* BiOCl monolayer supported on W(110): ML-r2SCAN+rVV10 work per unit area to rigidly separate the interface 0.6 J/m²
* GaS monolayer supported on Sn(100): ML-r2SCAN+rVV10 work per unit area to rigidly separate the interface 0.3 J/m²
* HfSe$_{2}$ monolayer supported on Td-WTe$_{2}$: ML-r2SCAN+rVV10 work per unit area to rigidly separate the interface 0.3 J/m²
* monolayer PdSe2 on TaSe2: ML-r2SCAN+rVV10 work per unit area to rigidly separate the interface 0.3 J/m²
* monolayer PtSe2 on AuIn2(111): ML-r2SCAN+rVV10 work per unit area to rigidly separate the interface 0.6 J/m²
* HfS$_{2}$ monolayer supported on ZrSiSe: ML-r2SCAN+rVV10 work per unit area to rigidly separate the interface 0.3 J/m²
* monolayer SnSe2 on Nb(100): ML-r2SCAN+rVV10 work per unit area to rigidly separate the interface 7.0 J/m²
* WSSe monolayer (S side down) supported on PtTe: ML-r2SCAN+rVV10 work per unit area to rigidly separate the interface 0.3 J/m²
* SnS monolayer supported on NiSi$_{2}$(111): ML-r2SCAN+rVV10 work per unit area to rigidly separate the interface 0.9 J/m²
* monolayer PdSe2 on CoSi2(111): ML-r2SCAN+rVV10 work per unit area to rigidly separate the interface 2.1 J/m²
* WSi$_{2}$N$_{4}$ monolayer supported on 1T-TaSe$_{2}$: ML-r2SCAN+rVV10 work per unit area to rigidly separate the interface 0.3 J/m²
* MoSi$_{2}$N$_{4}$ monolayer supported on RuO$_{2}$(110): ML-r2SCAN+rVV10 work per unit area to rigidly separate the interface 0.4 J/m²
* GaSe monolayer supported on Zr(0001): ML-r2SCAN+rVV10 work per unit area to rigidly separate the interface 4.6 J/m²
* BiOI monolayer supported on NiAl(110): ML-r2SCAN+rVV10 work per unit area to rigidly separate the interface 0.3 J/m²
* ZrS$_{3}$ monolayer supported on NbN(100): ML-r2SCAN+rVV10 work per unit area to rigidly separate the interface 2.6 J/m²
* PtTe$_{2}$ monolayer supported on RuAl(110): ML-r2SCAN+rVV10 work per unit area to rigidly separate the interface 1.9 J/m²
* TiS$_{3}$ monolayer supported on graphite: ML-r2SCAN+rVV10 work per unit area to rigidly separate the interface 0.3 J/m²
* Sb$_{2}$Te$_{3}$ monolayer supported on Ti(0001): ML-r2SCAN+rVV10 work per unit area to rigidly separate the interface 4.0 J/m²
* phosphorene monolayer supported on NiAl(110): ML-r2SCAN+rVV10 work per unit area to rigidly separate the interface 1.5 J/m²
* monolayer WSi2N4 on Au(111): ML-r2SCAN+rVV10 work per unit area to rigidly separate the interface 0.5 J/m²
* monolayer ZrSe2 on Fe(110): ML-r2SCAN+rVV10 work per unit area to rigidly separate the interface 1.6 J/m²
* MoTe$_{2}$ monolayer supported on In(101): ML-r2SCAN+rVV10 work per unit area to rigidly separate the interface 0.4 J/m²
* α-In$_{2}$Se$_{3}$ monolayer (octahedral In down) supported on Rh(100): ML-r2SCAN+rVV10 work per unit area to rigidly separate the interface 3.6 J/m²
* InSe monolayer supported on Mo(111): ML-r2SCAN+rVV10 work per unit area to rigidly separate the interface 4.2 J/m²